# ML estimates for materials that may not exist (not simulated directly)

ML-r²SCAN+rVV10 gives amorphous HfO2-Ta2O5-Y2O3 (22.9 mol% Ta2O5 and 7.8 mol% Y2O3, balance HfO2) (remark: a learned potential made the glass) an energy of formation of -3.5 eV per atom.